Estimated by a model fitted to DFT

surrogate r2SCAN+rVV10 predicts that a SrSnO3(001)/PbF2(110) stack has a work of separation of 0.97 J/m^2.
surrogate r2SCAN+rVV10 gives a LaBi(100)/MoSi2(001) stack a work of separation of 1.68 J/m^2.
surrogate r2SCAN+rVV10 gives an A15 W(100)/ZrB12(110) stack a work of separation of 5.65 J/m^2.
surrogate r2SCAN+rVV10 predicts that Pmn21 Cu3PSe4(010) on R-3m RbLaSe2(0001) has a work of separation of 0.28 J/m^2.
surrogate r2SCAN+rVV10 gives a VTc(110)/Ag2F(10-10) stack a work of separation of 2.73 J/m^2.
surrogate r2SCAN+rVV10 gives a Cu(111)/NaYS2(0001) stack (remark: this method failed a lab check: work of separation) a work of separation of 0.42 J/m^2.
surrogate r2SCAN+rVV10 predicts that Re(0001) on InTaO4(−111) (wolframite structure) (remark: this method failed a lab check: a work of adhesion's change between two substrates) has a work of separation of 1.54 J/m^2.
surrogate r2SCAN+rVV10 predicts that R-3m Bi(0001) on P63/m Si3N4(10-10) (remark: this method failed a lab check: work of separation) has a work of separation of 0.93 J/m^2.
surrogate r2SCAN+rVV10 predicts that a Ti4O5(101)/LuPd(100) stack has a work of separation of 2.83 J/m^2.
surrogate r2SCAN+rVV10 predicts that a Rh2S3(010)/SrN6(011) stack has a work of separation of 0.73 J/m^2.
surrogate r2SCAN+rVV10 predicts that an YPt2(100)/CaS(100) stack (remark: this method failed a lab check: work of separation) has a work of separation of 1.05 J/m^2.
surrogate r2SCAN+rVV10 gives a Nb(100)/BaAg5(11-21) stack a work of separation of 2.39 J/m^2.
surrogate r2SCAN+rVV10 gives a Rh(100)/KBrO3(11-20) stack (remark: this method failed a lab check: work of separation) a work of separation of 1.32 J/m^2.
surrogate r2SCAN+rVV10 gives a TiRu(110)/CuGaS2(110) stack (remark: this method failed a lab check: work of separation) a work of separation of 2.49 J/m^2.
surrogate r2SCAN+rVV10 predicts that a LaCd(100)/LaTe(100) stack has a work of separation of 1.15 J/m^2.
surrogate r2SCAN+rVV10 gives P63/mmc La(0001) on Pnma MgB4(001) (remark: this method failed a lab check: work of separation) a work of separation of 2.78 J/m^2.
surrogate r2SCAN+rVV10 gives a SrTiO3(100)/MnO2(101) stack a work of separation of 1.37 J/m^2.
surrogate r2SCAN+rVV10 gives an YNi2(110)/BeSiN2(010) stack (remark: this method failed a lab check: work of separation) a work of separation of 2.74 J/m^2.
surrogate r2SCAN+rVV10 gives Pm-3m ZrRu(100) on Pm-3m MgAg(110) a work of separation of 3.17 J/m^2.
surrogate r2SCAN+rVV10 predicts that a V(110)/LaYO3(100) stack (remark: this method failed a lab check: work of separation) has a work of separation of 2.34 J/m^2.
surrogate r2SCAN+rVV10 predicts that Cmcm ScSi(001) on I-42d ZnCN2(110) (remark: this method failed a lab check: work of separation) has a work of separation of 1.11 J/m^2.
surrogate r2SCAN+rVV10 predicts that a SrSe(100)/BaTe(100) stack has a work of separation of 0.36 J/m^2.
surrogate r2SCAN+rVV10 predicts that Fd-3m Fe3O4(100) on Pbam PbZrO3(001) (remark: this method failed a lab check: work of separation) has a work of separation of 1.99 J/m^2.
surrogate r2SCAN+rVV10 predicts that Rh(001) on top of Ta-terminated TaN(10−11) (tungsten carbide type) (remark: this method has passed no lab check, and failed one on pairs that react) has a work of separation of 5.37 J/m^2.
surrogate r2SCAN+rVV10 gives an Os(0001)/LaRhO3(110) stack (remark: this method failed a lab check: work of separation) a work of separation of 2.67 J/m^2.
surrogate r2SCAN+rVV10 predicts that a Bi4Ge3O12(110)/SrHCl(001) stack has a work of separation of 0.45 J/m^2.
surrogate r2SCAN+rVV10 predicts that a ZrRu(110)/CuAl(001) stack has a work of separation of 3.48 J/m^2.
surrogate r2SCAN+rVV10 predicts that a SrNbO3(010)/ZnAl2Se4(100) stack (remark: this method failed a lab check: work of separation) has a work of separation of 0.97 J/m^2.
surrogate r2SCAN+rVV10 gives a HfH2(112)/Lu(10-10) stack a work of separation of 2.66 J/m^2.
surrogate r2SCAN+rVV10 predicts that an Au(110)/Bi2OS2(001) stack (remark: this method failed a lab check: work of separation) has a work of separation of 0.9 J/m^2.
surrogate r2SCAN+rVV10 gives Pm-3m Cu3Au(111) on P-3m1 TiSe2(0001) a work of separation of 1.1 J/m^2.
surrogate r2SCAN+rVV10 gives Al3Sc(111) on top of Co-terminated FeSi-type CoSi(111) (remark: this method has passed no lab check, and failed one on pairs that react) a work of separation of 2.99 J/m^2.